Machine-learning estimates, not calculations

ML-predicted r2SCAN+rVV10 gives a Mo(110) coating on TaSi₂(112̄1) (remark: this method has passed no lab check, and failed one on pairs that react) an ideal work of separation of 4.42 J m⁻².
ML-predicted r2SCAN+rVV10 gives a film of VN(100) [Fm3̄m] on Lu(101̄1) [P6₃/mmc] an ideal work of separation of 2.84 J m⁻².